orthorhombic NiSi (111) deposited on monoclinic V$_{2}$O$_{5}$ (001) | ML-r2SCAN+rVV10 (remark: this method failed a lab check) | work of separation 1.69 J/m²